At room temperature the ML-estimated highest optical mode frequency of Ge₀.₇₅Eu₀.₂₅AuSb is approximately 230 cm-1.
Working with Hg₂SrO₂I₂? Remember its ML-estimated highest phonon frequency is 15.7 THz.
Reminder to self: ML-estimated highest phonon frequency of Cs2NaSc0.99Ti0.01F6 = 496 cm-1.
Likewise, Cr₅Bi₃O₁₂ possesses an ML-estimated highest phonon frequency of 737 cm⁻¹.
Cs3TaO7.9Sn0.1 / ML-estimated highest phonon frequency / 780 cm⁻¹
At room temperature, W₂Cr₃Ce₃Se₄S₉ has an ML-estimated highest phonon frequency of 383 cm-1.